Within ML-r2SCAN+rVV10, the (11-23) face of In3PS3 (R3m) is found to have a γ_surf of 0.61 J m⁻².

Within ML-DFT-r2SCAN, Hf4ScMnCu2Pd9 (P-3m1) is found to have an estimated band-gap energy of 0.00 eV.

Ge on the S site in Li2BiS3 (P-1) was studied in ML-r2SCAN with HSE06 band edges (remark: further charges may be stable), where its (-/0) thermodynamic transition level above the valence band edge equals 1.48 eV.

ML BiOI in contact with In(101) was studied in ML-r2SCAN+rVV10, where its unrelaxed work of adhesion equals 0.32 J m⁻².

amorphous Ga89Al11 oxide was studied in ML-r2SCAN+rVV10 (remark: a learned potential made the glass), where its ΔEf equals -2.14 eV per atom.

Within ML-DFT-r2SCAN, amorphous Ba59Ge12Se26Ti3 (remark: a learned potential made the glass) is found to have a static dielectric constant ε0 of 18.6.

the interface of ZnCdSe (Zn content 31.25%) with InAsP (P content 87.5%), strained to ZnTe (001) was studied in ML-HSE06 with spin–orbit coupling (remark: this method failed a lab check), where its VBO (first layer − the second layer) equals -0.47 eV.

LaAgO3 (R-3c) was studied in ML-r2SCAN+U, where its bulk modulus K equals 138 GPa.

Within ML-r2SCAN+rVV10, Cu(100) grown on BaAu2O4(112) (remark: this method failed a lab check) is found to have an interfacial work of separation of 2.74 J m⁻².

Ca3NiPd8 (R-3m) was studied in ML-r2SCAN+rVV10, where its ΔHf equals -0.52 eV per atom.

Within ML-r2SCAN+D4, the (01-11) face of As2Te (P-3m1) is found to have a workfunction of 4.55 eV.

Within ML-DFT-r2SCAN, the (100) face of NbO2F (P2_1/c) is found to have an ionisation energy of 8.99 eV.

Within ML-DFT-r2SCAN, HfW2O6 (Pbcn) is found to have a ΔHf of -2.56 eV per atom.

BaGa2Se4 (P2_1/c) was studied in ML-r2SCAN+rVV10, where its effective mass of electrons equals 0.44 m₀.

Within ML-r2SCAN and r2SCAN+rVV10, Mg2TiS4 (P-1) is found to have a static relative permittivity of 34.1.

Sr3PdBi2 (Pnma) (temperature: 300 K) was studied in ML-DFT-r2SCAN, where its κ_lat without phonon-isotope scattering equals 0.86 W m-1 K-1.